Calculated results with some random noise added

Task: estimate the approximate HSE06 result for silicon substituting for hafnium paired with an oxygen vacancy in polar orthorhombic HfO2.
Answer: ε(0/-1) referenced to the valence band edge 4.47 eV